Formula & Space group & Functional & Result \\
\hline
Ba3Sr3Hf4Mn2O18 & C2/c & ML-r2SCAN+U and HSE06 & ε$_{∞}$ 4.70 \\
SrGe$_{2}$Ni$_{2}$S$_{6}$ & R$\bar{3}$, No. 148 & ML-HSE06 hybrid DFT & ε$_{∞}$ 6.49 \\
TaInBa$_{2}$S$_{6}$ & P2$_{1}$/c, No. 14 & ML-r2SCAN meta-GGA & ε$_{∞}$ 8.7 \\
BaMgHf2O6 & C2/c & ML-HSE06 hybrid DFT & ε$_{∞}$ 3.21 \\
AuInTe2 & I-42m & ML-HSE06 hybrid DFT & ε$_{∞}$ 8.1 \\
C$_{17}$H$_{14}$O$_{3}$S & P$\bar{1}$, No. 2 & ML-r2SCAN meta-GGA & r2SCAN-calculated ε$_{inf}$ 3.03 \\
Sn$_{6}$SiO$_{8}$ & F$\bar{4}$3m, No. 216 & ML-r2SCANh & ε$_{∞}$ 4.81 \\
In3Ag3Se2S4 & Pm & ML-r2SCAN meta-GGA & r2SCAN-calculated ε$_{inf}$ 7.20 \\
SnTe2 & R3 & ML-r2SCAN and r2SCAN+rVV10 & ε$_{∞}$ 12.4 \\
TbNaCl$_{4}$ & P2/c, No. 13 & ML-r2SCAN and r2SCAN+rVV10 & ε$_{∞}$ 2.83 \\
BaCaAg2P2 & P-1 & ML-HSE06 hybrid DFT & ε$_{∞}$ 10.5 \\
In$_{2}$Mg$_{5}$Se$_{8}$ & C2, No. 5 & ML-r2SCAN meta-GGA & r2SCAN-calculated ε$_{inf}$ 5.00 \\
Na$_{2}$B$_{2}$O$_{4}$ & P2$_{1}$/c, No. 14 & ML-r2SCAN meta-GGA & r2SCAN-calculated ε$_{inf}$ 2.32 \\
Ag2CdO4 & I41/amd & ML-r2SCANh & ε$_{∞}$ 5.94 \\
zincblende AgBr & - & ML-r2SCAN meta-GGA & r2SCAN-calculated ε$_{inf}$ 4.01 \\
Bi$_{3}$Ac$_{2}$Br$_{5}$O$_{5}$ & P4/nmm, No. 129 & ML-r2SCAN meta-GGA & r2SCAN-calculated ε$_{inf}$ 5.36 \\
NiNaO$_{2}$ & Pmmn, No. 59 & ML-HSE06 hybrid DFT & ε$_{∞}$ 4.87 \\
Mo$_{2}$CuMn$_{4}$OF$_{14}$ & Cc, No. 9 & ML-r2SCAN+U and HSE06 & ε$_{∞}$ 2.63 \\
CuPtF6 & R-3 & ML-HSE06 hybrid DFT & ε$_{∞}$ 3.08 \\
Ba3TeO6 & R-3 & ML-r2SCAN meta-GGA & ε$_{∞}$ 3.56 \\
TlCd$_{3}$Se$_{4}$Br & Ibam, No. 72 & ML-r2SCAN and r2SCAN+rVV10 & ε$_{∞}$ 6.38 \\
Na3BiP2Se6 & P-1 & ML-r2SCAN meta-GGA & ε$_{∞}$ 6.52 \\
Al$_{4}$Ba$_{3}$O$_{9}$ & P$\bar{1}$, No. 2 & ML-r2SCAN meta-GGA & r2SCAN-calculated ε$_{inf}$ 2.93 \\
BaSi2O5 & P-1 & ML-r2SCAN meta-GGA & ε$_{∞}$ 2.82 \\
C10H9N3 & P-1 & ML-r2SCAN meta-GGA & r2SCAN-calculated ε$_{inf}$ 3.10 \\
Bi$_{4}$O$_{9}$Fe$_{2}$ & P2$_{1}$/c, No. 14 & ML-r2SCAN meta-GGA & r2SCAN-calculated ε$_{inf}$ 6.00 \\
PuAgLiS$_{3}$ & P2$_{1}$/m, No. 11 & ML-r2SCAN meta-GGA & r2SCAN-calculated ε$_{inf}$ 8.6 \\
Cd4O2SeS & I-42m & ML-HSE06 hybrid DFT & ε$_{∞}$ 5.57 \\
GaPSeS$_{3}$ & P1, No. 1 & ML-HSE06 hybrid DFT & ε$_{∞}$ 5.34 \\
RuNi$_{2}$Li$_{3}$O$_{6}$ & C2, No. 5 & ML-r2SCAN+U and PBEsol+U & ε$_{∞}$ 7.41 \\
AgGaTi$_{2}$S$_{3}$O$_{3}$ & P$\bar{1}$, No. 2 & ML-r2SCAN meta-GGA & ε$_{∞}$ 7.80 \\
AlHgCdNaTe$_{4}$ & I$\bar{4}$, No. 82 & ML-r2SCAN meta-GGA & r2SCAN-calculated ε$_{inf}$ 7.24 \\